# Estimates from a network trained on simulations for real and hypothetical materials

We ran ML-HSE06 on Sn4Te5 (P-3m1, #164) and found that its estimated band gap is 0.00 eV.